Predictions of a model fitted to DFT for known or invented materials (not first-principles results):

ML-DFT-r2SCAN run on CuB3Nb2Se2 in P-4m2 finished: vib. free energy (100 K) = 60.5 meV atom⁻¹